Machine-learning estimates, not calculations

Formula & Method & Remark & Work of separation W$_{sep}$ [J m-2] \\
\hline
Pm-3m Cu3Au(100) on Pm-3m MgAg(100) & ML-r2SCAN+rVV10 & - & 2.47 \\
R-3m PtCoO2(01-12) on P63/mmc Re(10-10) & ML-r2SCAN+rVV10 & - & 3.28 \\
Fm-3m CoSi$_{2}$ (111) covered by P2$_{1}$3 RhSi (111) & ML-r2SCAN+rVV10 & - & 4.01 \\
Fd-3m Bi2Ir2O7(110) on Pm-3m LaZn(110) & ML-r2SCAN+rVV10 & - & 3.9 \\
Cmcm HfTe$_{5}$ (010) covered by Pm-3m CoAl (111) & ML-r2SCAN+rVV10 & - & 1.86 \\
P6$_{3}$mc ZnO (11-20) covered by Fm-3m Rh$_{2}$P (111) & ML-r2SCAN+rVV10 & this method failed a lab check: work of separation & 1.27 \\
Fm-3m SrF$_{2}$ (111) covered by P6$_{3}$/mmc CuS (0001) & ML-r2SCAN+rVV10 & this method failed a lab check: work of separation & 0.47 \\
P-6m2 GaSe(0001) on Cmcm La3TaO7(110) & ML-r2SCAN+rVV10 & - & 0.3 \\
Li (110) on wurtzite-type GaN (11−20) & ML-r2SCAN+rVV10 & this method failed its lab check & 1.84 \\
Sn (100) on rutile-type IrO$_{2}$ (110) & ML-r2SCAN+rVV10 & this method has passed no lab check, and failed one on pairs that react & 2.16 \\
Fm-3m NaBr(100) on P4/nmm SrHCl(001) & ML-r2SCAN+rVV10 & - & 0.52 \\
Fm-3m PtIn$_{2}$ (110) covered by P4/mmm FePd (101) & ML-r2SCAN+rVV10 & - & 2.51 \\
R-3m KYS$_{2}$ (0001) covered by R-3m MoB$_{2}$ (10-11) & ML-r2SCAN+rVV10 & this method failed a lab check: work of separation & 0.47 \\
R-3m B$_{6}$As (10-11) covered by Pmmn TaNi$_{3}$ (010) & ML-r2SCAN+rVV10 & this method failed a lab check: work of separation & 4.28 \\
Im-3m W(111) on Im-3m K(111) & ML-r2SCAN+rVV10 & - & 1.25 \\
P2$_{1}$3 CoSi (110) covered by Fm-3m ScB$_{12}$ (110) & ML-r2SCAN+rVV10 & - & 3.33 \\